Ga4AsP3 in P-43m, C on P's site
functional: ML-HSE06 hybrid DFT
remark: further charges may be stable
transition level above valence band (0/-1): 0.04 eV

melt-quenched amorphous Si–Ta–Al–O–N (25.39 at.% Si, 9.17 at.% Ta, 0.71 at.% Al, 44.67 at.% O and 20.07 at.% N)
functional: ML-HSE06 hybrid DFT
remark: a learned potential made the glass
predicted gap with tail states: 3.37 eV

B₇Mg in Imma, No. 74, T = 300 K
functional: ML-r2SCAN meta-GGA
isotopically pure lattice thermal conductivity: 12.9 W/(m K)

Ca₆Rh₂Te in P2₁/c, No. 14
functional: ML-r2SCAN meta-GGA
shear modulus: 14.4 GPa

Ti2Zn in Cmcm, Zn and Ti on each other's sites, charge: 0
functional: ML-r2SCAN meta-GGA
energy to exchange two nearby atoms: 0.84 eV

melt-quenched amorphous GaSeS (atomic ratio Ga:Se:S = 39:23:38)
functional: ML-r²SCAN+D3
remark: a learned potential made the glass
predicted gap without tail states: 2.21 eV

cubic K₂O(110)/monoclinic ZrSe₃(001)
functional: ML-r²SCAN+rVV10 with HSE06 band edges
valence offset (film less substrate): -0.11 eV

VIr on c-BN(001)
functional: ML-r2SCAN meta-GGA
interface energy: 3.72 J/m²

rhombohedral KDyS₂(101̄4)/monoclinic Ba₂TiO₄(001)
functional: ML-r²SCAN+rVV10 with HSE06 band edges
remark: 4f levels left out
valence offset (film less substrate): 1.47 eV

GaSe₅Sr₂Y in Cmc2₁, No. 36
functional: ML-r²SCAN+rVV10
formation energy: -1.89 eV/atom

InGa3N4 in C2/m, Ga and In on each other's sites, charge: 0
functional: ML-r2SCAN meta-GGA
energy to exchange two nearby atoms: -0.43 eV

TaRu on 3C-SiC(110)
functional: ML-r2SCAN meta-GGA
interface energy: 1.37 J/m²

melt-quenched amorphous Te₁₉.₃Al₁₄.₃Zr₂.₁O₆₄.₃
functional: ML-r2SCAN meta-GGA
remark: a learned potential made the glass
static dielectric constant: 13.6

C₂Lu₂Ta in P4̄m2, No. 115, (114)-oriented surface
functional: ML-r2SCAN meta-GGA
work function: 3.30 eV

O₆PbSr₄ in R3̄c, No. 167
functional: ML-r2SCAN meta-GGA
electron effective mass: 0.49 m_e

a-SiO₂/a-HfO₂ heterostructure with a ternary oxide interlayer of 50 cation% Ag and 50 cation% Ta
functional: ML-r2SCAN meta-GGA
remark: a learned potential made the glass; this method failed a lab check; the HfO2 is largely crystalline
threshold shift: -0.670 V

CaMg₃O₁₇PtTe₅ in P1̄, No. 2
functional: ML-r2SCAN meta-GGA
formation energy: -1.68 eV/atom

melt-quenched amorphous NbB (atomic ratio Nb:B = 42:58, 3.317 g/cc)
functional: ML-r2SCAN meta-GGA
remark: a learned potential made the glass
static dielectric constant: 15.6

Ga₄GeSb₂Te in I4̄, No. 82
functional: ML-DD-RSH-CAM with spin-orbit coupling
predicted band gap: 0.75 eV

Hf2N2S in P-3m1, (10-12) surface, from the bulk band edges
functional: ML-r2SCAN meta-GGA
ionization potential: 4.81 eV

a-SiO₂/a-HfO₂ heterostructure with a ternary oxide interlayer of 75 cation% Cs and 25 cation% B
functional: ML-r2SCAN meta-GGA
remark: a learned potential made the glass; this method failed a lab check; the HfO2 is largely crystalline
threshold shift: -1.953 V

La2InSi2 in P4/mbm
functional: ML-r2SCAN meta-GGA
resistivity at 300 K: 56 μΩ cm

As₂Ba₂Ca₂S in I4/mmm, No. 139
functional: ML-r²SCAN+rVV10
hole mass: 0.60 m_e

BaSb₄Zn₃ in P4/mmm, No. 123, (113)-oriented surface
functional: ML-r2SCAN meta-GGA
surface energy: 0.40 J/m2